ML estimates for possibly hypothetical materials (not calculations):

At the ML model of a dielectric-dependent hybrid with spin–orbit coupling level, the β-Al₀.₇₅In₀.₂₅GaO₃/β-Al₁.₂₅In₀.₂₅Ga₀.₅O₃ heterojunction, pseudomorphic on β-Al₀.₇₅Ga₁.₂₅O₃(010) (remark: this method failed a lab check) shows a band offset VBM(first layer) − VBM(second layer) of 0.18 eV.
According to ML-r²SCAN, K₂SrCeO₄ in P2/c (temperature: 300) has an isotopically pure average lattice thermal conductivity at 300 K (r2SCAN, BTE) of 3.6 W m⁻¹ K⁻¹.
At the ML-HSE level, a (001)-oriented surface of BaCoF₄ in I4/mcm (from the bulk band edges) shows an ionization potential (IP) of 7.32 eV.
According to ML-RPBE, a (001)-oriented surface of Ca₂ZrO₄ in I4/mmm has an OOH adsorption energy (RPBE) of 4.06 eV.
According to ML-r²SCAN, Ca₃Al₁₅Zn₈Ni₈Pt₁₀ in Fdd2 has a predicted band gap of 0.00 eV.
At the ML-r²SCAN level, the (0001) surface of MgGa9Al2 in P6/mmm shows a work function φ of 4.09 eV.
According to ML-r2SCAN+rVV10 with HSE06 band edges, pyrite-type CuS₂(100) on top of rhombohedral Bi₂Te₃(0001) (remark: this method failed a lab check) has an n-type Schottky barrier height of -0.14 eV.
At the ML-r²SCAN level, a LaV gate on a-ZrO₂, interfacial oxygen 7 nm⁻² (remark: a learned potential made the glass; this method failed a lab check) shows an effective workfunction Φ_eff of 3.49 eV.